La3Sn7/silicon(111) interface, with segregated Sn
functional: ML-r²SCAN with HSE06 band edges
remark: this method failed a lab check
electron barrier: 0.42 eV

V3UCsI6Cl6 [C2]
functional: ML-r²SCAN+U
mean electron effective mass: 15.2 m_e

Bi8Pd3La4 [P-4m2]
functional: ML-r²SCAN+rVV10
bulk modulus: 67 GPa

molybdenum disilicide (110)/single-layer tin monoxide
functional: ML-r²SCAN+rVV10
unrelaxed work of separation: 1.30 J/m²

amorphous Ga41Sn27W21Si11 oxide
functional: ML-r²SCAN+rVV10
remark: a learned potential made the glass
formation energy: -2.07 eV/atom

HgZn3S4 [P-43m], Hg migration by the interstitial mechanism, charge: 2, path: the easiest
functional: ML-HSE06 on a learned potential's paths
migration barrier: 0.53 eV

La2RhCu3Ge4 [P-4m2]
functional: ML-DFT-r2SCAN
bulk modulus: 109 GPa

Pt3SrGe2 [P6/mmm], neutral platinum vacancy (VPt), Pt-rich conditions
functional: ML-DFT-r2SCAN
formation energy: 0.65 eV

InAuAg4 [P3m1], (10-12) facet
functional: ML-DFT-r2SCAN
work function: 4.40 eV

amorphous Se92Te8
functional: ML-r²SCAN with HSE06's shift
remark: a learned potential made the glass; this method failed a lab check
predicted Tauc gap: 1.29 eV

Re34Ta3B17 [P-3m1]
functional: ML-DFT-r2SCAN
bulk modulus: 363 GPa

KLiCoPO4F [Pnma]
functional: ML-r²SCAN+U
mean electron effective mass: 39 m_e

MgCuYAs2 [P3m1]
functional: ML-DFT-r2SCAN
remark: without LO-TO splitting
highest zone-center phonon frequency: 284 cm-1

Mg2Lu [Fd-3m]
functional: ML-DFT-PBEsol
phonon-limited resistivity at 300 K: 20.5 μΩ cm

InAu3Sc2 [P-3m1]
functional: ML-DFT-r2SCAN
phonon-limited resistivity at 300 K: 53 μΩ cm

V12O29 [C2/m]
functional: ML-r²SCAN+U+rVV10
predicted band gap: 0.00 eV